Q: What does ML-r2SCAN+U and HSE06 give for CaMgCr₂F₁₀ (calcium magnesium chromium fluoride) [Pmmm]?
A: The optical permittivity ε_opt is 2.14.

Q: What does ML-DFT (r2SCAN) give for Ca₃Zr₃Mn₂Ge₉O₃₀ [Pmma]?
A: The r2SCAN electronic dielectric constant is 3.73.

Q: What does ML-DFT (r2SCAN) give for Sr12Zr5Mn4N20 [P31m]?
A: The r2SCAN electronic dielectric constant is 7.59.

Task: estimate the ML-DFT (r2SCAN) result for Er₄Be₆Zn₃Si₄O₂₃ [Imm2].
Answer: r2SCAN electronic dielectric constant 3.31

Q: What does ML-r2SCAN and r2SCAN+rVV10 give for CsTaW₆S₁₄ (cesium tantalum tungsten sulfide) [P-6]?
A: The optical permittivity ε_opt is 7.65.

Task: estimate the ML-hybrid DFT (HSE06) result for YCd4O(LaO3)3 [Cm].
Answer: optical permittivity ε_opt 4.21

Q: What does ML-hybrid DFT (HSE06) give for SrTaAsS₆ [P312]?
A: The optical permittivity ε_opt is 7.18.

Task: estimate the ML-r2SCAN+U result for Ba₂SnZr₂O₈ (barium tin zirconium oxide) [P4bm].
Answer: optical permittivity ε_opt 3.99

Q: What does ML-hybrid DFT (HSE06) give for PdV₂O₆ (palladium vanadium oxide) [Pmna]?
A: The optical permittivity ε_opt is 4.74.

Task: estimate the ML-r2SCANh result for AgZnGaS₃ (silver zinc gallium sulfide) [Cc].
Answer: optical permittivity ε_opt 5.59

Task: estimate the ML-r2SCAN and r2SCAN+rVV10 result for SrSn₂S₃ (strontium tin sulfide) [P2₁/c].
Answer: optical permittivity ε_opt 9.0

Q: What does ML-DFT (r2SCAN) give for HgMg₆Te₇ (mercury magnesium telluride) [R3]?
A: The r2SCAN electronic dielectric constant is 5.73.

Q: What does ML-DFT (r2SCAN) give for MgHCl [P4/nmm]?
A: The optical permittivity ε_opt is 3.17.

Q: What does ML-DFT (r2SCAN) give for Ca₅Nb₄O₁₅ (calcium niobium oxide) [P-3c1]?
A: The optical permittivity ε_opt is 4.59.

Q: What does ML-hybrid DFT (HSE06) give for Rb₂Ca₂O₅ (rubidium calcium oxide) [Pbam]?
A: The optical permittivity ε_opt is 2.81.

Q: What does ML-HSE06, on the structure from r2SCAN give for Sr₂GeO₃ [Pnma]?
A: The optical permittivity ε_opt is 3.76.